According to ML-r2SCAN+rVV10, a film of SrMg(100) on RuGa2(010) has a dipole potential step across the interface of -1.59 eV.

According to ML-r2SCAN+rVV10, a film of PrCd(100) on AgGaSe2(103) has a dipole potential step across the interface of -2.04 eV.

At the ML-r2SCAN+rVV10 level, F-43m GaAs(111)A on Fm-3m HfO2(111) shows a dipole potential step across the interface of 0.57 eV.

At the ML-r2SCAN+rVV10 level, P21/m HfSe3(001) on R-3c Ba3W2O9(11-20) shows a dipole potential step across the interface of 0.38 eV.

According to ML-r2SCAN+rVV10, a film of ZnTe(110) on BaHfN2(001) has a dipole potential step across the interface of 1.41 eV.

At the ML-r2SCAN+rVV10 level, Pm-3n Nb3Te(100) on Fm-3m GeTe(100) shows a dipole potential step across the interface of -0.75 eV.

At the ML-r2SCAN+rVV10 level, a film of KMgH3(110) on LaScO3(111) shows a dipole potential step across the interface of 1.07 eV.

At the ML-r2SCAN+rVV10 level, a film of TiN(100) on MgAs4(101) shows a dipole potential step across the interface of -1.48 eV.

At the ML-r2SCAN+rVV10 level, a film of hexagonal MoS2(0001) on Cs2TeCl6(110) shows a dipole potential step across the interface of 0.12 eV.

According to ML-r2SCAN+rVV10, a film of NiSi2(111) on HgF2(100) has a dipole potential step across the interface of -2.25 eV.

At the ML-r2SCAN+rVV10 level, R-3m PtCoO2(0001) on Fd-3m Co3O4(100) shows a dipole potential step across the interface of -0.52 eV.

At the ML-r2SCAN+rVV10 level, Fm-3m MgSe(100) on Fm-3m MnSe(100) shows a dipole potential step across the interface of -0.43 eV.

According to ML-r2SCAN+rVV10, a film of rhombohedral MoS2(0001) on RuAl2(111) has a dipole potential step across the interface of 0.57 eV.

According to ML-r2SCAN+rVV10, a film of YScO3(100) on PdP2O6(010) has a dipole potential step across the interface of -2.27 eV.

At the ML-r2SCAN+rVV10 level, a film of SiC(110) (F-43m) on Lu2Sn2O7(110), lattice match 2 shows a dipole potential step across the interface of 1.28 eV.

At the ML-r2SCAN+rVV10 level, a film of La2Zr2O7(110) on AuI(001) shows a dipole potential step across the interface of -0.10 eV.